Estimates from a network trained on simulations for possibly hypothetical materials.

ML-PBEsol+SOC run on MnBeTe6 (space group I-4) finished: resistivity ρ at 300 K = 112 μΩ cm